Estimated by a model fitted to DFT

rock-salt ThP(100)/hexagonal YGa2(11-20) interface by estimated r2SCAN+rVV10 -> work of separation (WoS) 1.61 J m⁻²
hexagonal Zr5Al3C(0001)/monoclinic Nb6C5(110) interface by estimated r2SCAN+rVV10 -> work of separation (WoS) 4.4 J m⁻²
cubic NaCl(110)/perovskite CaSnO3(001) interface by estimated r2SCAN+rVV10 -> work of separation (WoS) 0.98 J m⁻²
P-3m1 TiTe2(0001) on Cmc21 K2Se3(110) by estimated r2SCAN+rVV10 (remark: this method failed a lab check: work of separation) -> work of separation (WoS) 0.27 J m⁻²
orthorhombic NiGe(001)/cubic LiCl(100) interface by estimated r2SCAN+rVV10 (remark: this method failed a lab check: work of separation) -> work of separation (WoS) 0.3 J m⁻²
cubic CaTe(100)/grossite CaAl4O7(100) interface by estimated r2SCAN+rVV10 -> work of separation (WoS) 0.72 J m⁻²
Fm-3m Al(111) on P-3m1 Pd3P2S8(0001) by estimated r2SCAN+rVV10 (remark: this method failed a lab check: work of separation) -> work of separation (WoS) 0.38 J m⁻²
tetragonal MoSi2(001)/fluorite CaF2(111) interface by estimated r2SCAN+rVV10 (remark: this method failed a lab check: work of separation) -> work of separation (WoS) 0.53 J m⁻²
tetragonal Pt3Ge(112)/cubic InSb(110) interface by estimated r2SCAN+rVV10 (remark: this method failed a lab check: work of separation) -> work of separation (WoS) 1.83 J m⁻²
tetragonal CdAs2(100)/tetragonal BaTe3(101) interface by estimated r2SCAN+rVV10 -> work of separation (WoS) 0.85 J m⁻²
P21/m ZrTe3(001) on P4/mmm MnPt(001) by estimated r2SCAN+rVV10 -> work of separation (WoS) 1.9 J m⁻²
C2/c LuNbO4(110) on Imm2 SrSi6N8(110) by estimated r2SCAN+rVV10 -> work of separation (WoS) 3.64 J m⁻²
tetragonal Mo3B2(100)/orthorhombic Ag2BaSnS4(001) interface by estimated r2SCAN+rVV10 (remark: this method failed a lab check: work of separation) -> work of separation (WoS) 2.34 J m⁻²
cubic LaMg(110)/orthorhombic CaZrO3(010) interface by estimated r2SCAN+rVV10 (remark: this method failed a lab check: work of separation) -> work of separation (WoS) 1.4 J m⁻²
hexagonal PtSn(10-10)/trigonal HfS2(0001) interface by estimated r2SCAN+rVV10 (remark: this method failed a lab check: work of separation) -> work of separation (WoS) 0.44 J m⁻²
L12 ScRh3(100)/hexagonal Tc(10-11) interface by estimated r2SCAN+rVV10 -> work of separation (WoS) 5.45 J m⁻²